According to ML-DD-RSH-CAM, Ca2C [Fm-3m] has an estimated band gap of 1.33 eV.
At the ML-DFT-r2SCAN level, Ag2InGaO4 [P-3m1] shows an electronic permittivity by r2SCAN of 5.42.
At the ML-r2SCAN+rVV10 level, Ga(010) on In2O3(0001) (corundum structure) (remark: this method failed a lab check) shows a work of separation of 1.38 J/m².
According to ML-r2SCAN+rVV10 with HSE06 band edges, monolayer SnS2 on Zn(0001) (remark: this method failed a lab check) has an electron barrier of 0.16 eV.